{"formula": "Ti2Ga on GaAs(110)", "xc": "ML-r2SCAN with HSE06 band edges", "remark": "this method failed a lab check", "Schottky barrier height for electrons [eV]": 0.43}
{"formula": "Y5Si3 on Ga2AsP(001)", "xc": "ML-r2SCAN with HSE06 band edges", "remark": "this method failed a lab check", "Schottky barrier height for electrons [eV]": 0.73}
{"formula": "CuZn on F-terminated diamond(110)", "xc": "ML-r2SCAN with HSE06 band edges", "remark": "this method failed a lab check", "Schottky barrier height for electrons [eV]": 0.73}
{"formula": "GaN (0001) with a Ca5Ag3 overlayer", "xc": "ML-r2SCAN with HSE06 band edges", "remark": "this method failed a lab check", "Schottky barrier height for electrons [eV]": 0.91}
{"formula": "La2Sn5 on 6H-SiC(0001)", "xc": "ML-r2SCAN with HSE06 band edges", "remark": "this method failed a lab check", "Schottky barrier height for electrons [eV]": 1.04}
{"formula": "Si (111) with a ZrNi overlayer, with interfacial Sc", "xc": "ML-r2SCAN with HSE06 band edges", "remark": "this method failed a lab check", "Schottky barrier height for electrons [eV]": 0.30}
{"formula": "InGaP2 (001) with a NiBi2 overlayer", "xc": "ML-r2SCAN with HSE06 band edges", "remark": "this method failed a lab check", "Schottky barrier height for electrons [eV]": 0.93}
{"formula": "O-terminated diamond (001) with a Mo3Ge overlayer", "xc": "ML-r2SCAN with HSE06 band edges", "remark": "this method failed a lab check", "Schottky barrier height for electrons [eV]": 3.19}
{"formula": "AlGaSb2 (110) with a VGe2 overlayer", "xc": "ML-r2SCAN with HSE06 band edges", "remark": "this method failed a lab check", "Schottky barrier height for electrons [eV]": 0.43}
{"formula": "Er2Pt on Si(110), with segregated P", "xc": "ML-r2SCAN with HSE06 band edges", "remark": "this method failed a lab check; 4f levels left out", "Schottky barrier height for electrons [eV]": 0.39}
{"formula": "c-BN (001) with an AuAl2 overlayer", "xc": "ML-r2SCAN with HSE06 band edges", "remark": "this method failed a lab check", "Schottky barrier height for electrons [eV]": 2.73}
{"formula": "GaN (0001) with a CaAg overlayer", "xc": "ML-r2SCAN with HSE06 band edges", "remark": "this method failed a lab check", "Schottky barrier height for electrons [eV]": 0.97}
{"formula": "GaAs (110) with a TiRh3 overlayer", "xc": "ML-r2SCAN with HSE06 band edges", "remark": "this method failed a lab check", "Schottky barrier height for electrons [eV]": 0.58}
{"formula": "4H-SiC (0001) with a CuS overlayer", "xc": "ML-r2SCAN with HSE06 band edges", "remark": "this method failed a lab check", "Schottky barrier height for electrons [eV]": 0.98}
{"formula": "β-Ga2O3 (100) with a RhSi overlayer", "xc": "ML-r2SCAN with HSE06 band edges", "remark": "this method failed a lab check", "Schottky barrier height for electrons [eV]": 0.43}
{"formula": "AlGaAs2 (110) with a Ti4P3 overlayer", "xc": "ML-r2SCAN with HSE06 band edges", "remark": "this method failed a lab check", "Schottky barrier height for electrons [eV]": 0.81}
{"formula": "CdS (000-1) with a Nb3Ga overlayer", "xc": "ML-r2SCAN with HSE06 band edges", "remark": "this method failed a lab check", "Schottky barrier height for electrons [eV]": 0.48}
{"formula": "GaN (000-1) with an AgZn overlayer", "xc": "ML-r2SCAN with HSE06 band edges", "remark": "this method failed a lab check", "Schottky barrier height for electrons [eV]": 1.95}
{"formula": "Si (110) with a V3Rh overlayer", "xc": "ML-r2SCAN with HSE06 band edges", "remark": "this method failed a lab check", "Schottky barrier height for electrons [eV]": 0.56}
{"formula": "Ge (111) with a Ni4B3 overlayer", "xc": "ML-r2SCAN with HSE06 band edges", "remark": "this method failed a lab check", "Schottky barrier height for electrons [eV]": 0.60}
{"formula": "SiGe (110) with a RhPb2 overlayer", "xc": "ML-r2SCAN with HSE06 band edges", "remark": "this method failed a lab check", "Schottky barrier height for electrons [eV]": 0.76}
{"formula": "GaN (0001) with a Lu5Si3 overlayer", "xc": "ML-r2SCAN with HSE06 band edges", "remark": "this method failed a lab check", "Schottky barrier height for electrons [eV]": 0.51}
{"formula": "N-terminated diamond (111) with a CuGa2 overlayer", "xc": "ML-r2SCAN with HSE06 band edges", "remark": "this method failed a lab check", "Schottky barrier height for electrons [eV]": 0.68}
{"formula": "RhBi on Si(001)", "xc": "ML-r2SCAN with HSE06 band edges", "remark": "this method failed a lab check", "Schottky barrier height for electrons [eV]": 0.61}